ML estimates for known or invented materials (not calculations):

a-HfO2 with a largely disordered Ir3La overlayer, with 2 interfacial O atoms per nm²
functional: ML-r²SCAN
remark: a learned potential made the glass
work of adhesion W_ad for rigid separation: 3.28 J m⁻²

a-ZrO2 with a largely disordered BeIr overlayer, with 4.5 interfacial O atoms per nm²
functional: ML-r²SCAN
remark: a learned potential made the glass
work of adhesion W_ad for rigid separation: 3.84 J m⁻²

a-ZrO2 with a Ga3Pt overlayer
functional: ML-r²SCAN
remark: a learned potential made the glass
work of adhesion W_ad for rigid separation: 0.94 J m⁻²

a-Al2O3 with a Cu3V overlayer
functional: ML-r²SCAN
remark: a learned potential made the glass
work of adhesion W_ad for rigid separation: 1.17 J m⁻²

a-HfO2 with a Zr3Nb overlayer, with 4.5 interfacial O atoms per nm²
functional: ML-r²SCAN
remark: a learned potential made the glass
work of adhesion W_ad for rigid separation: 3.50 J m⁻²

crystalline Mo3Mg on amorphous Al2O3
functional: ML-r²SCAN
remark: a learned potential made the glass
work of adhesion W_ad for rigid separation: 2.35 J m⁻²

a-HfSiO4 with a crystalline Tc3ZrC4 overlayer, with 4.5 interfacial O atoms per nm²
functional: ML-r²SCAN
remark: a learned potential made the glass
work of adhesion W_ad for rigid separation: 1.80 J m⁻²

a-ZrO2 with a Pb3Pt overlayer
functional: ML-r²SCAN
remark: a learned potential made the glass
work of adhesion W_ad for rigid separation: 0.23 J m⁻²

a-HfO2 with a MoNb overlayer
functional: ML-r²SCAN
remark: a learned potential made the glass
work of adhesion W_ad for rigid separation: 2.83 J m⁻²

a-Al2O3 with a BiY overlayer
functional: ML-r²SCAN
remark: a learned potential made the glass
work of adhesion W_ad for rigid separation: 1.53 J m⁻²

a-ZrO2 with a crystalline AuWN2 overlayer, with 2 interfacial O atoms per nm²
functional: ML-r²SCAN
remark: a learned potential made the glass
work of adhesion W_ad for rigid separation: 2.86 J m⁻²

a-SiO2 with an IrV overlayer
functional: ML-r²SCAN
remark: a learned potential made the glass
work of adhesion W_ad for rigid separation: 1.58 J m⁻²

a-SiO2 with a HfTl overlayer
functional: ML-r²SCAN
remark: a learned potential made the glass
work of adhesion W_ad for rigid separation: 0.32 J m⁻²

crystalline TaVN2 on amorphous ZrO2
functional: ML-r²SCAN
remark: a learned potential made the glass
work of adhesion W_ad for rigid separation: 2.52 J m⁻²

a-Al2O3 with an Au3Pt overlayer, with 7 interfacial O atoms per nm²
functional: ML-r²SCAN
remark: a learned potential made the glass
work of adhesion W_ad for rigid separation: 2.02 J m⁻²

Hf3Ni on amorphous HfO2
functional: ML-r²SCAN
remark: a learned potential made the glass
work of adhesion W_ad for rigid separation: 3.79 J m⁻²

a-HfSiO4 with a MoOs overlayer
functional: ML-r²SCAN
remark: a learned potential made the glass
work of adhesion W_ad for rigid separation: 1.69 J m⁻²

Al3Ru on amorphous Al2O3 with 7 O/nm² between them
functional: ML-r²SCAN
remark: a learned potential made the glass
work of adhesion W_ad for rigid separation: 2.78 J m⁻²

a-HfSiO4 with a Zr3Pt overlayer
functional: ML-r²SCAN
remark: a learned potential made the glass
work of adhesion W_ad for rigid separation: 2.66 J m⁻²

BaV on amorphous HfO2
functional: ML-r²SCAN
remark: a learned potential made the glass
work of adhesion W_ad for rigid separation: 2.48 J m⁻²

AgHf on amorphous HfO2
functional: ML-r²SCAN
remark: a learned potential made the glass
work of adhesion W_ad for rigid separation: 2.35 J m⁻²

Ti3Hf on amorphous HfO2
functional: ML-r²SCAN
remark: a learned potential made the glass
work of adhesion W_ad for rigid separation: 4.13 J m⁻²

a-Al2O3 with a crystalline HfYC2 overlayer
functional: ML-r²SCAN
remark: a learned potential made the glass
work of adhesion W_ad for rigid separation: 3.74 J m⁻²

a-ZrO2 with a crystalline RuTa overlayer, with 7 interfacial O atoms per nm²
functional: ML-r²SCAN
remark: a learned potential made the glass
work of adhesion W_ad for rigid separation: 3.01 J m⁻²

a-HfO2 with a Tc3Ir overlayer
functional: ML-r²SCAN
remark: a learned potential made the glass
work of adhesion W_ad for rigid separation: 2.52 J m⁻²

a-HfO2 with a Cu3Mo overlayer
functional: ML-r²SCAN
remark: a learned potential made the glass
work of adhesion W_ad for rigid separation: 1.41 J m⁻²

a-ZrO2 with a Sc3Ti overlayer
functional: ML-r²SCAN
remark: a learned potential made the glass
work of adhesion W_ad for rigid separation: 5.01 J m⁻²

crystalline TiZr on amorphous Al2O3
functional: ML-r²SCAN
remark: a learned potential made the glass
work of adhesion W_ad for rigid separation: 4.23 J m⁻²

a-ZrO2 with a largely disordered AlCu overlayer, with 7 interfacial O atoms per nm²
functional: ML-r²SCAN
remark: a learned potential made the glass
work of adhesion W_ad for rigid separation: 3.98 J m⁻²

crystalline Zr3TaC4 on amorphous HfO2
functional: ML-r²SCAN
remark: a learned potential made the glass
work of adhesion W_ad for rigid separation: 1.77 J m⁻²

Ba3Pt on amorphous SiO2
functional: ML-r²SCAN
remark: a learned potential made the glass
work of adhesion W_ad for rigid separation: 2.36 J m⁻²

a-HfO2 with a ZnGe overlayer
functional: ML-r²SCAN
remark: a learned potential made the glass
work of adhesion W_ad for rigid separation: 0.92 J m⁻²